Surrogate-model predictions

estimated HSE06 gives Si on the Ga site paired with the Ga vacancy in alpha-GaN a complex binding energy, Si_Ga(+1) + v_Ga(0) → Si_Ga–v_Ga(+1) of 0.42 eV.
estimated HSE06 predicts that Br on O's site next to a vacancy of O in monoclinic HfO2 in P21/c has a Fermi-level-dependent binding energy at the conduction band's bottom of 0.95 eV.